Provenance: each value below was estimated by a machine-learned model emulating the named method, and none was calculated or measured. Some random noise has been added.

In the surrogate r2SCAN description of the Ru interstitial at the interface that Ge(001) forms with amorphous Al0.8Y0.2O1.5 (remark: an idealized interface; a learned potential made the glass), the energy of segregation (dopant at the optimal interface site minus dopant in the semiconductor) is -1.1 eV.
What does surrogate HSE06 give for the binding energy (separated minus paired, all defects neutral) of a complex of an interstitial S atom and F at a site normally held by O at nearest-neighbour separation in rhombohedral LaAlO3? 3.8 eV.
For a system consisting of interstitial Cu attached to a monovacancy with three Be substituted in its first shell in silicon (remark: all defects neutral), the surrogate HSE06 interstitial trapping energy is about 2.5 eV.
The surrogate HSE06 association energy (energy released on pairing, with all species neutral) for a pair of adjacent defects in BeO comprising the Hf_Be substitutional defect and substitutional Au on the Be site is 6.7 eV.
Within surrogate r2SCAN+rVV10, the impurity-modified work of separation for MgO(110) (rock salt structure) coated with CuZn(110), with N impurities at 8.0e14 cm⁻² at the boundary (remark: this method failed a lab check: a work of adhesion's change between two substrates) comes to about 1.7 J/m2.
According to surrogate r2SCAN+rVV10, the work of separation after relaxation for HfO2(110) (polar orthorhombic hafnia structure) covered first with an amount of Ti equivalent to 0.64 ML and then with W(110) (remark: this method failed a lab check: a work of adhesion's change between two substrates) equals 2.8 J/m².
The surrogate HSE06 result for the binding energy (neutral pair relative to its separate neutral parts, positive if bound) of a single Ag atom replacing Al next to an empty O lattice site in α-Al2O3 is 7.4 eV.
Entry for a complex of the B interstitial and an interstitial Zr atom at nearest-neighbour separation in silicon: surrogate HSE06 pair binding strength (energy by which the neutral pair lies below its separate neutral constituents) = 1.9 eV.
For a system consisting of interstitial Hf adjacent to F on the O sublattice in bixbyite In2O3 (remark: all defects neutral), the surrogate HSE06 pairwise binding energy is -1.1 eV.
In the case of the Au_Al substitutional defect and a single N interstitial on neighbouring sites in rhombohedral LaAlO3, the neutral-pair binding energy (positive when the pair is more stable than its separate neutral parts) from surrogate HSE06 is 2.0 eV.
According to surrogate r2SCAN+rVV10, the relaxed interfacial work of separation for an overlayer of Y(0001) on Ta-ended Ta2B(001) (CuAl2 structure) with C at a dose of 1.3e15 cm^-2 at the buried interface (remark: this method has passed no lab check, and failed one on pairs that react) equals 4.1 J/m².
